ML-DFT-r2SCAN gives La<sub>2</sub>Sc<sub>4</sub>Cu<sub>6</sub>Sn<sub>3</sub>Ge<sub>6</sub> in Amm2, no. 38 a least unscreened plasma energy over polarisations of 1.69 eV.
ML-DFT-r2SCAN gives MnGa3Bi3AsAu6 in P31m a least unscreened plasma energy over polarisations of 3.86 eV.
ML-DFT-r2SCAN predicts that Ti2IrPtMg2In2 in P1 has a least unscreened plasma energy over polarisations of 1.76 eV.
ML-DFT-r2SCAN gives ScMg<sub>4</sub>C<sub>2</sub> in Cmmm, no. 65 a least unscreened plasma energy over polarisations of 2.69 eV.